Estimated by a model fitted to DFT

Task: estimate the ML-estimated HSE06 result for a single Ti atom replacing Ce immediately neighbouring a single Nb atom replacing Ce in fluorite CeO2 (remark: shallow levels aren't counted).
Answer: 0/-1 level, VBM-referenced 3.21 eV

Task: estimate the ML-HSE06 result for the 1NN complex of Y substituting for Al with the P_N substitutional defect in wurtzite AlN (remark: shallow levels aren't counted).
Answer: thermodynamic +3/+2 level above the valence band 0.5 eV

Q: What does ML-estimated HSE06 give for interstitial N with an interstitial N atom as its nearest neighbour in monoclinic HfO2 (P21/c) (remark: shallow levels aren't counted)?
A: The position of the 0/-2 level above the VBM is 3.18 eV.

Q: What does ML-predicted HSE06 give for Sb on Si's site next to interstitial F in zinc-blende SiGe (F-43m) (an ordered alloy) (remark: shallow levels aren't counted)?
A: The energy of the +2/0 transition above the valence band top is 0.01 eV.